Rough figures, taken from calculations and perturbed at random

c-silicon, Te-vacancy pair (Te_Si–V_Si) by approximate HSE (remark: the host may rearrange around v_Si(-2)) → binding energy (positive if they attract) (Te_Si(0) + v_Si(-2) → Te_Si–v_Si(-2)) 2.32 eV